Machine-learning estimates, not calculations

crystal & space group & case & functional & remark & result \\
\hline
diamond & - & P on the C site paired with a Ni interstitial & ML-predicted HSE06 & - & binding energy (attraction positive) for P_C(0) + Ni_i(-1) → P_C–Ni_i(-1) 2.24 eV \\
cassiterite (SnO2) & - & complex of substitutional F on the O sublattice and Na substituting for Sn & estimated HSE06 & - & energy released by the reaction F_O(+1) + Na_Sn(+1) → F_O–Na_Sn(+2) 0.7 eV \\
BeO & P63mc & S substituting O and migrating via a O vacancy in charge state +2, wurtzite & surrogate r2SCAN & - & long-range migration barrier 2.59 eV \\
zinc-blende ZnS & F-43m & extra H atom between lattice sites with W occupying one Zn site as its nearest neighbour & ML-estimated HSE06 & - & binding energy (positive if they attract) (between neutral defects) 1.81 eV \\
alpha-GaN & - & defect pair of Ge at the Ga position and interstitial vanadium & ML-predicted HSE06 hybrid DFT & shallow levels aren't counted & donor level (+1/0) above Ev 3.08 eV \\
4H-SiC & P63mc & P at a C site paired with a Cu_i interstitial & estimated HSE06 & shallow levels aren't counted & transition level above valence band (+2/0) 2.13 eV \\
monoclinic HfO2 & - & Li at a site normally held by Hf and interstitial Cu side by side & ML-estimated HSE06 & shallow levels aren't counted & ε(0/-1) above the valence band maximum 1.56 eV \\
wurtzite AlN & - & nearest-neighbor pair of I on the N site and a Hf_Al substitution & surrogate HSE06 & shallow levels aren't counted & energy of the +2/+1 transition above the valence band top 3.59 eV \\
2H-MoS2 & - & Ga at a site normally held by Mo and an interstitial Be atom on neighbouring sites & ML-estimated HSE06 & - & reaction energy gain for Ga_Mo(-2) + Be_i(+2) → Ga_Mo–Be_i(0) 2.17 eV \\
zinc-blende InP & - & complex of rhenium on the indium site and selenium replacing a phosphorus atom & ML-HSE06 & - & binding energy of the +3 complex -0.78 eV \\
InGaZnO4 & P2/m & nearest-neighbour configuration of La on the Ga sublattice and Hf substituting for Ga, an ordered alloy & surrogate HSE06 & - & charge-conserving binding energy for Hf_Ga(+1) + La_Ga(0) → Hf_Ga–La_Ga(+1) 0.2 eV \\
monoclinic ZrO2 & P21/c & Ba-on-Zr substitution paired with substitutional Nb on the Zr site at nearest-neighbour distance & estimated HSE06 & - & pair binding energy for a Fermi level at the host's own trapped hole's level 0 eV \\
HfZrO4 & Pc & Ge_Zr-S_O pair, an ordered alloy & ML-estimated HSE06 & - & binding energy for all-neutral constituents 1.33 eV \\
NiSi & - & Ca_Si + V_Si complex, orthorhombic & estimated r2SCAN & - & energy barrier for diffusion (excluding formation) 2.06 eV \\
fluorite CaF2 & - & interstitially diffusing Pd with charge 0 & estimated r2SCAN & - & migration enthalpy 1.06 eV \\
ZnTe & F-43m & first-neighbour pair formed by Ta at a site normally held by Zn and a vacant Te site & surrogate HSE06 & shallow levels aren't counted & E(0/-1) − E_VBM 1.84 eV \\
zinc-blende GaSb & F-43m & F_Sb-V_Sb pair & ML-predicted HSE06 & shallow levels aren't counted & depth of the +1/-1 level below the CBM 0.32 eV \\
hafnon, HfSiO4 & - & single Ag atom replacing Hf paired with the C-on-Hf substitution at nearest-neighbour distance & ML-estimated HSE06 & - & association energy for Ag_Hf(-3) + C_Hf(0) → Ag_Hf–C_Hf(-3) 0.76 eV \\
zinc-blende GaAs & - & Zr on Ga's site next to interstitial K & estimated HSE06 & - & fixed-charge binding energy (q = 0) -0.03 eV \\
β-Ga2O3 & - & Si on the Ga sublattice immediately neighbouring N at an interstitial site & ML-predicted HSE06 & - & complex binding energy with E_F at the host's own trapped hole's level -0.81 eV \\
diamond cubic Si & - & complex of Cl on the Si sublattice and the Cu_i defect at nearest-neighbour separation & surrogate HSE06 & shallow levels aren't counted & transition level above valence band (+2/+1) 0.47 eV \\
diamond-cubic Ge & Fd-3m & complex of In replacing a Ge atom and a Fe atom at an interstitial site & surrogate HSE06 & - & E_B (neutral) 0.93 eV \\
alpha-quartz SiO2 & P3221 & phosphorus substituting for silicon beside sodium at a silicon site & surrogate HSE06 & - & Fermi-level-dependent binding energy at the valence band's top -0.02 eV \\
CuAu-I ordered InGaAs2 & P-4m2 & complex of Si at a site normally held by Ga and P substituting for In at nearest-neighbour separation, an ordered alloy & ML-predicted HSE06 & shallow levels aren't counted & thermodynamic +2/+1 level above the valence band 0.22 eV \\
cubic In2O3 & - & I on O's site next to Ti on In's site & ML-HSE06 & - & fixed-charge binding energy for I_O(+3) + Ti_In(+1) → I_O–Ti_In(+4) -0.52 eV \\
wurtzite ZnO & P63mc & interstitial H atom in the first coordination shell of the B_Zn substitutional defect & ML-estimated HSE06 & - & binding energy for E_F pinned at mid-gap 0.05 eV \\
α-Al2O3 & - & single Cu interstitial next to C substituting for Al & ML-predicted HSE06 & shallow levels aren't counted & transition level above valence band (-2/-3) 7.05 eV \\
ceria (CeO2) & Fm-3m & Se on the O sublattice adjacent to substitutional Zr on the Ce site & ML-estimated HSE06 & - & binding energy (positive if they attract) (Fermi level at mid-gap) 0.67 eV \\
bulk hexagonal BN & - & complex of Mn substituting for B and a Mn_i interstitial & ML-predicted HSE06 & shallow levels aren't counted & ε(+2/+1) referenced to the valence band edge 0.63 eV \\
orthorhombic Si2N2O & - & substitutional tin on the silicon sublattice paired with a nitrogen vacancy & ML-HSE06 & - & binding energy (positive if they attract) (between neutral defects) 2.02 eV \\
TiSi2 & - & Sc_Ti with a neighbouring V_Ti, C54 & surrogate r2SCAN & - & migration barrier 3.96 eV \\
Cu2O & Pn-3m & Na_Cu-Ta_Cu pair & surrogate HSE06 & - & binding energy of the 0 complex 0.17 eV \\